Approximate values: calculated results with some random noise added.

Result for sample 3 of Si₀.₅Ge₀.₅ contacted by amorphous Ti₀.₃₃(Si,Ge)0.67 with the Si atom at site 1 of plane 4 (adjacent to 2 Ge and 2 Si) replaced by Ga, approximate r²SCAN (VASP, unrelaxed) level, shift of the electron barrier: about 1.0 eV.
Note that the approximate HSE06 segregation energy (from the interior of Si) for Tl in place of Ge or Si at the interface of Si0.5Ge0.5 on Si(001) (1.69×10¹⁴ per cm²) (remark: the alloy is an ordered stand-in) is -0.3 eV.
The segregation energy (from the interior of AlN) obtained with approximate r2SCAN for O incorporated on the N sublattice at the AlN-on-GaN(0001) interface (2.85×10¹⁴ per cm²) is about -0.5 eV.
Next is the Mo-Ga pair (Mo_In–Ga_In) in bixbyite In₂O₃, where approximate r2SCAN puts the lowest energy found relative to the nearest pair (charge +3, 5.08 Å apart) at about 0.22 eV.
The approximate r²SCAN with HSE06 band edges result for the electron barrier of a film of YGa₆ on GaN(0001) (remark: this method failed its lab check) is 1.15 eV.
The approximate r²SCAN+rVV10 with HSE06 band edges functional places the hole barrier for Fm-3m TaN(100) on Pca21 PtGeSe(010) (remark: this method failed a lab check: a barrier's change between two metals on one substrate) at about 0.51 eV.
The approximate r²SCAN+rVV10 with HSE06 band edges electron barrier from the lower sheet into the upper for the 2D heterostructure PtSeTe/HfSe₂ (remark: unreliable, as it has next to no gap) is about 1.2 eV.
Note on v_O-mediated F_O diffusion in hafnium oxide (HfO₂) (Pca2₁, polar orthorhombic, 3+ charge state) (remark: The guest and the vacancy have formal charges of one sign, so they may repel, and be kept together only by the definition): top of the highest hop in which the guest moves with approximate HSE06 is 0.7 eV.
The approximate r2SCAN data give the segregation energy at the deepest site for zinc in gold at 450 K as -0.1 eV.
Approximate r²SCAN (VASP, relaxed) predicts the segregation energy from the bulk for Si₀.₅Ge₀.₅ contacted by an amorphous Ti₀.₅₀(Si,Ge)0.50 film incorporating selenium on silicon site 2 (adjacent to 5 Ti, 2 Ge and 1 Si, sample 22) to be about -2.6 eV.
The transition level above valence band (+6/+5) for the Ta-N pair (Ta_Hf–N_O) in monoclinic HfO₂ (P2₁/c) (remark: N_O–Ta_Hf(+6) has rearranged away from the named sites; N_O–Ta_Hf(+6) may not be converged; the host may rearrange around N_O–Ta_Hf(+5)), according to approximate HSE06, is about 0.69 eV.
Here the work of separation for monoclinic Pb₂O₃(10-1)/cubic MgO(100) is given by approximate r²SCAN+rVV10 as about 0.51 J/m².
The short answer is that the approximate HSE06 binding energy (positive if they attract) (between neutral defects) for the P-P pair (P_Ge–P_Ge) in alpha-quartz GeO₂ (P3₁21) (remark: the host may rearrange around P_Ge–P_Ge(0)) is about 1.21 eV.
Estimated segregation energy (from the interior of In0.5Ga0.5As) for substitutional Cd on the Al, Ga or In site at the In₀.₅Al₀.₅As/In₀.₅Ga₀.₅As(001) heterointerface (0.72×10¹⁴ per cm²) (approximate r2SCAN): about 0.0 eV.
Question: For C migration by the interstitial mechanism in La2O3 (P-3m1, hexagonal, charge -2), what is the migration barrier (within the (0 0 1) plane) in approximate r2SCAN? Answer: 1.8 eV.
For the Ge-C pair (Ge_Si–C_O) in α-quartz O₂Si (P3₂21) (remark: C_O–Ge_Si can rearrange into a lower defect), the transition level below conduction band (-1/-2) at the approximate HSE06 level of theory is about 2.1 eV.
